# Estimates from a network trained on simulations for known or invented materials

When Zn0.375Cd0.625S0.6875Te0.3125/CdS on GaSb(001) is calculated with ML-HSE06 + spin-orbit coupling (remark: this method failed a lab check), the hole barrier from the first layer into the second is 0.7 eV.

We ran ML-HSE06 + spin-orbit coupling on In0.625Ga0.375Sb/In0.3125Al0.6875As0.375Sb0.625 on InP(110) (remark: this method failed a lab check) and found that its hole barrier from the first layer into the second is 0.7 eV.

When the Ge₀.₈₇₅Sn₀.₁₂₅/Si₀.₅₉₃₇₅Ge₀.₄₀₆₂₅ heterojunction grown on InP(001) is calculated with ML-HSE06 + spin-orbit coupling (remark: this method failed a lab check), the hole barrier from the first layer into the second is 0.3 eV.

When the In₀.₃₁₂₅Ga₀.₆₈₇₅As/InAs₀.₁₂₅P₀.₈₇₅ heterojunction grown on GaAs(001) is calculated with ML-HSE06 + spin-orbit coupling (remark: this method failed a lab check), the hole barrier from the first layer into the second is 0.3 eV.

When the In₀.₅Ga₀.₅As/MgSe heterojunction grown on In₀.₆₈₇₅Al₀.₃₁₂₅As(001) is calculated with ML-HSE06 + spin-orbit coupling (remark: this method failed a lab check), the hole barrier from the first layer into the second is 1.8 eV.

When the In₀.₀₆₂₅Ga₀.₉₃₇₅P/GaAs heterojunction grown on GaAs₀.₁₈₇₅Sb₀.₈₁₂₅(110) is calculated with ML-HSE06 + spin-orbit coupling (remark: this method failed a lab check), the hole barrier from the first layer into the second is -0.2 eV.

We ran ML-HSE06 + spin-orbit coupling on the In₀.₃₁₂₅Al₀.₆₈₇₅Sb₀.₂₅P₀.₇₅/In₀.₁₂₅Al₀.₈₇₅As₀.₆₈₇₅P₀.₃₁₂₅ heterojunction grown on GaP(110) (remark: this method failed a lab check) and found that its hole barrier from the first layer into the second is 0.5 eV.

When the GaP/Al₀.₀₆₂₅Ga₀.₉₃₇₅As₀.₃₇₅P₀.₆₂₅ heterojunction grown on InP(110) is calculated with ML-HSE06 + spin-orbit coupling (remark: this method failed a lab check), the hole barrier from the first layer into the second is -0.1 eV.